Sr(111) in contact with Ta-terminated ε-Fe2N-type Ta2N(10−11)
functional: ML-r²SCAN+rVV10
remark: this method failed a lab check
contact angle θ: 0 degrees

Al(111) on TiC(001) (rock salt structure)
functional: ML-r²SCAN+rVV10
remark: this method failed a lab check
contact angle θ: 2 degrees

Ni(111) on TiB(210) (FeB structure)
functional: ML-r²SCAN+rVV10
remark: this method failed a lab check
contact angle θ: 26 degrees

Ru(0001) on MgCO3(10−14) (calcite structure)
functional: ML-r²SCAN+rVV10
remark: this method failed a lab check
contact angle θ: 142 degrees

Pt(001) in contact with Al-terminated 211 MAX-type V2AlC(0001)
functional: ML-r²SCAN+rVV10
remark: this method failed a lab check
contact angle θ: 3 degrees

Au(111) in contact with Sn-terminated orthorhombic perovskite-type CaSnO3(010)
functional: ML-r²SCAN+rVV10
remark: this method failed a lab check
contact angle θ: 92 degrees

Pd(111) in contact with rock salt-type HfN(001)
functional: ML-r²SCAN+rVV10
remark: this method failed a lab check
contact angle θ: 3 degrees

Bi(0001) in contact with rock salt-type TiN(001)
functional: ML-r²SCAN+rVV10
remark: this method failed a lab check
contact angle θ: 6 degrees

Os(0001) on SrMoO4(112) (scheelite structure)
functional: ML-r²SCAN+rVV10
remark: this method failed a lab check
contact angle θ: 138 degrees

Cu3Au(111) in contact with anti-rutile-type Ti2N(101)
functional: ML-r²SCAN+rVV10
remark: this method failed a lab check
contact angle θ: 39 degrees

Ag(001) in contact with C-terminated antiperovskite-type Ti3AlC(111)
functional: ML-r²SCAN+rVV10
remark: this method failed a lab check
contact angle θ: 42 degrees

NiAl(110) in contact with delafossite-type PtCoO2(01−12)
functional: ML-r²SCAN+rVV10
remark: this method failed a lab check
contact angle θ: 76 degrees

TiN(001) in contact with MoN-terminated δ-MoN-type MoN(11−20)
functional: ML-r²SCAN+rVV10
remark: this method failed a lab check
contact angle θ: 44 degrees

Ca(001) in contact with rutile-type SnO2(101)
functional: ML-r²SCAN+rVV10
remark: this method failed a lab check
contact angle θ: 0 degrees

Al(111) in contact with orthorhombic perovskite-type LaScO3(100)
functional: ML-r²SCAN+rVV10
remark: this method failed a lab check
contact angle θ: 75 degrees

AgMg(110) in contact with Co2Si-type Ni2Si(101)
functional: ML-r²SCAN+rVV10
remark: this method failed a lab check
contact angle θ: 0 degrees

Pt(001) in contact with TaN-terminated TaN(11−21) (ε-TaN type)
functional: ML-r²SCAN+rVV10
remark: this method failed a lab check
contact angle θ: 49 degrees

Rh(001) in contact with rock salt-type TaC(001)
functional: ML-r²SCAN+rVV10
remark: this method failed a lab check
contact angle θ: 70 degrees

Au(001) in contact with andalusite-type Al2SiO5(001)
functional: ML-r²SCAN+rVV10
remark: this method failed a lab check
contact angle θ: 119 degrees

Ag(001) in contact with CrB-type YSi(111)
functional: ML-r²SCAN+rVV10
remark: this method failed a lab check
contact angle θ: 64 degrees

Ce(001) on LiAlO2(100) (γ-LiAlO2 structure)
functional: ML-r²SCAN+rVV10
remark: this method failed a lab check
contact angle θ: 116 degrees

Cu3Au(111) in contact with In2O3(11−20) (corundum type)
functional: ML-r²SCAN+rVV10
remark: this method failed a lab check
contact angle θ: 97 degrees

Rh(001) in contact with β-NaFeO2-type MgSiN2(010)
functional: ML-r²SCAN+rVV10
remark: this method failed a lab check
contact angle θ: 100 degrees

Os(0001) in contact with SrO-terminated cubic perovskite-type SrTiO3(001)
functional: ML-r²SCAN+rVV10
remark: this method failed a lab check
contact angle θ: 140 degrees

Ir(111) in contact with Sr-terminated orthorhombic perovskite-type SrHfO3(010)
functional: ML-r²SCAN+rVV10
remark: this method failed a lab check
contact angle θ: 131 degrees

Y(0001) in contact with TiO2-terminated cubic perovskite-type SrTiO3(001)
functional: ML-r²SCAN+rVV10
remark: this method failed a lab check
contact angle θ: 2 degrees

Nb(110) in contact with Li-terminated γ-LiAlO2-type LiAlO2(101)
functional: ML-r²SCAN+rVV10
remark: this method failed a lab check
contact angle θ: 121 degrees

Ag(111) in contact with cubic perovskite-type SrMoO3(110)
functional: ML-r²SCAN+rVV10
remark: this method failed a lab check
contact angle θ: 97 degrees

CuZn(110) in contact with MnP-type PtSi(011)
functional: ML-r²SCAN+rVV10
remark: this method failed a lab check
contact angle θ: 59 degrees

CuZn(110) in contact with Pd-terminated delafossite-type PdCoO2(0001)
functional: ML-r²SCAN+rVV10
remark: this method failed a lab check
contact angle θ: 0 degrees

Ni(111) in contact with Ga-terminated 211 MAX-type Ti2GaC(0001)
functional: ML-r²SCAN+rVV10
remark: this method failed a lab check
contact angle θ: 53 degrees

Pt(111) on MgCO3(10−14) (calcite structure)
functional: ML-r²SCAN+rVV10
remark: this method failed a lab check
contact angle θ: 137 degrees